Machine-learning estimates, not calculations

According to surrogate HSE06, the complex formed by Na in an interstitial position and a C vacancy defect in 4H-SiC (No. 186) has a complex binding energy (p-type limit, E_F = E_v, positive if bound) of -0.33 eV. At the ML-predicted HSE06 level, the complex formed by O in an interstitial position and Ga-site Sc in GaN shows a complex binding energy (Sc_{Ga}^0 + O_{i}^+ ⇌ (Sc_{Ga}–O_{i})^+, positive if bound) of 0.5 eV.